These calculated values have been blurred a little, so none is exact

zinc-blende boron arsenide, vacancy-assisted diffusion of substitutional Si on B sites, charge state -2 / approximate r2SCAN / E$_{m}$ (3D) 3.43 eV